Surrogate-model predictions

film of rhombohedral thallium bismuth sulfide (0001) on antifluorite lithium oxide (111)
functional: ML-estimated r²SCAN+rVV10
work of separation W_sep: 0.2 J/m2